# Values estimated by a neural network for known or invented materials

compound & functional & remark & ideal work of separation (W_sep) [J m⁻²] \\
\hline
hexagonal NbN(10-11) on top of Sb2Se3(100) & ML-r²SCAN+rVV10 & this method failed a lab check & 2.53 \\
NbGe2(0001) on top of AuSn4(010), coincidence cell 3 & ML-r²SCAN+rVV10 & this method failed a lab check & 1.65 \\
KLaTe2(10-14) on top of CsPbF3(100) & ML-r²SCAN+rVV10 & this method failed a lab check & 0.64 \\
Pt(111) on top of BaSrTi2O6(100) [perovskite (110)] & ML-r²SCAN+rVV10 & this method failed a lab check & 1.26 \\
monoclinic MoO2(100) on top of KAgO(101) & ML-r²SCAN+rVV10 & this method failed a lab check & 0.83 \\
P63/mmc Os(10-10) on P-43m Cu3TaSe4(110) & ML-r²SCAN+rVV10 & this method failed a lab check & 2.13 \\
P4/mmm CuAu(101) on P63/mmc AgAlO2(10-10) & ML-r²SCAN+rVV10 & this method failed a lab check & 1.08 \\
P-31m CdAs2O6(10-11) on Pm-3m BaSnO3(110) & ML-r²SCAN+rVV10 & this method failed a lab check & 1.55 \\
CaSe(100) on top of Cu3TaSe4(100) & ML-r²SCAN+rVV10 & this method failed a lab check & 0.87 \\
P-6m2 InSe(0001) on I4/mmm Sr4As2O(001) & ML-r²SCAN+rVV10 & this method failed a lab check & 0.41 \\
Pnma Nb2C(100) on P-31m PbSb2O6(10-12) & ML-r²SCAN+rVV10 & this method failed a lab check & 3.94 \\
HoHg(100) on top of SrMg2N2(10-11) & ML-r²SCAN+rVV10 & this method failed a lab check & 1.37 \\
TlErS2(0001) on top of CuTe(001) & ML-r²SCAN+rVV10 & this method failed a lab check & 0.21 \\
MgTiO3(0001) on top of InGaO3(0001) & ML-r²SCAN+rVV10 & this method failed a lab check & 1.15 \\
Cu6Sn5(001) on top of InP(110) & ML-r²SCAN+rVV10 & this method failed a lab check & 1.15 \\
Na2PtO2(011) on top of NdOBr(001), coincidence cell 2 & ML-r²SCAN+rVV10 & this method failed a lab check & 0.24 \\